Output of a DFT surrogate for possibly hypothetical materials

Crystal, Functional, Remark, Result
a-Al0.5P0.5O1.22N0.52 on a ML MoS2 substrate, ML-r2SCAN with hybrid band edges, a learned potential made the glass; this method failed a lab check, conduction band step from MoS2 to Al0.5P0.5O1.22N0.52 2.55 eV
In0.25Ga0.75As0.75Sb0.25/Zn0.375Mg0.625Se on InP(001), ML-HSE06+SOC, this method failed a lab check, conduction band step from In0.25Ga0.75As0.75Sb0.25 to Zn0.375Mg0.625Se 0.65 eV